Machine-learning estimates, not calculations

| Crystal | Theory | Remark | Work of separation W_sep [J m-2] |
|---|---|---|---|
| fcc copper (100)/rhombohedral barium hexafluorostannate (01-12) junction | surrogate r2SCAN+rVV10 | this method failed a lab check: work of separation | 0.48 |
| hexagonal hafnium diboride (0001)/MoSi2-type TaNi2 (001) junction | surrogate r2SCAN+rVV10 | - | 5.47 |